# Machine-learning estimates for materials that may not exist (not calculations)

With ML-r2SCAN+D4, we obtain for Te<sub>2</sub>SeO<sub>7</sub> in No. 31 a static dielectric constant ε<sub>0</sub> of 14.6.

With ML-r2SCAN+rVV10, we obtain for monolayer WSi2N4 on In(101) a W<sub>ad</sub> (unrelaxed) of 0.32 J m⁻².

Calculations on VRbBr<sub>3</sub> in No. 198 (evaluated at temperature T = 300 K) with ML-r2SCAN+U+rVV10 yield an isotopically pure κ<sub>ph</sub> of 0.53 W m⁻¹ K⁻¹.

With ML-r2SCAN+rVV10 with HSE06 band edges, we obtain for the 1T-TaS<sub>2</sub>–1L-α-In<sub>2</sub>Se<sub>3</sub> (octahedral In down) interface (remark: this method failed a lab check) an electron barrier height of 0.01 eV.

Calculations on LuTa/HfO<sub>2</sub>, with 7 O/nm² at the interface with ML-DFT-r2SCAN (remark: a learned potential made the glass) yield a W<sub>sep</sub> (unrelaxed) of 3.60 J m⁻².

Calculations on amorphous Si68Ca21Ta11 oxide with ML-r2SCAN with HSE06's shift (remark: a learned potential made the glass; this method failed a lab check) yield an estimated Tauc bandgap E<sub>g</sub> of 5.65 eV.

With ML-DFT-HSE06, we obtain for Ga<sub>2</sub>ZnSe<sub>4</sub>(110) surface in No. 2 (from the bulk band edges) an ionisation energy of 6.50 eV.

Calculations on AuMo/Al<sub>2</sub>O<sub>3</sub>, with 7 O/nm² at the interface with ML-DFT-r2SCAN (remark: a learned potential made the glass) yield a W<sub>sep</sub> (unrelaxed) of 2.13 J m⁻².

With ML-DFT-HSE06, we obtain for VPuTlO<sub>6</sub>(041) surface in No. 5 (from the bulk band edges) an ionisation energy of 7.51 eV.

With ML-r2SCAN+rVV10 with HSE06 band edges, we obtain for Te(10-10) (P3<sub>1</sub>21)/BeS(110) (F-43m) an E<sub>v</sub>(Te) - E<sub>v</sub>(BeS) of 2.40 eV.

With ML-DFT-r2SCAN, we obtain for PdHgCs<sub>2</sub>F<sub>6</sub> in No. 225 a static dielectric constant ε<sub>0</sub> of 9.5.

With ML-r2SCANh, we obtain for Cr<sub>31</sub>VSe<sub>32</sub>S<sub>16</sub> in No. 1 an estimated band-gap energy of 0.92 eV.

Calculations on Al<sub>0.52</sub>Sc<sub>0.23</sub>Si<sub>0.2</sub>Sr<sub>0.05</sub>O<sub>x</sub> glass with an ML model of a learned potential yield a density of 3.06 g cm⁻³.

Calculations on C2/c SrGeO3(10-1) on P-4m2 InGaP2(112) [zincblende (110)] with ML-r2SCAN+rVV10 (remark: this method failed a lab check) yield a work of separation of 0.83 J m⁻².

Calculations on Mg<sub>2</sub>Zr<sub>5</sub>GePbO<sub>15</sub> in No. 146 with ML-DFT-HSE06 yield an estimated band-gap energy of 4.64 eV.

With ML-DFT-r2SCAN, we obtain for Mo<sub>2</sub>Co<sub>2</sub>Fe(001) surface in No. 139 a workfunction of 4.26 eV.